Neural-network predictions for known or invented materials (not simulated directly):

Calculations on the (001) facet of Bi₂InMg₉ (P4/mmm) with ML-r2SCAN+rVV10 yield a surface formation energy of 0.62 J/m2. Calculations on the (111) facet of Ti₁₇BW₃N₂₅ (Fm3̄m) with ML-DFT-r2SCAN yield a surface formation energy of 1.69 J/m2. With ML-r2SCAN+rVV10, we obtain for the (101) facet of NiNb₃RbN₆ (Pbca) a surface formation energy of 1.10 J/m2. With ML-r2SCAN+rVV10, we obtain for the (132) facet of Cu₂Sc₅Se₃S₇ (Cmc2₁) a surface formation energy of 0.63 J/m2.